Machine-learning estimates, not calculations

ML-estimated r²SCAN run on HfO2 (Pca21), Va_Hf-mediated In_Hf diffusion, polar orthorhombic, q=-5 finished: migration barrier = 2.37 eV
ML-predicted HSE run on diamond cubic Si (Fd-3m), N on Si's site next to interstitial Mn finished: binding energy of the complex for N_Si⁰ + Mn_i⁺¹ -> (N_Si–Mn_i)⁺¹ (positive = bound) = 1.86 eV
ML-predicted HSE run on β-Ga2O3 (C2/m), P_Ga-Zr_Ga (remark: shallow levels aren't counted) finished: transition level ε(+3/+1) measured down from the CBM = 0.95 eV
estimated HSE run on monoclinic ZrO2 (P21/c), Ba on Zr's site next to Te on O's site (remark: shallow levels aren't counted) finished: transition level ε(0/-2) measured down from the CBM = 2.71 eV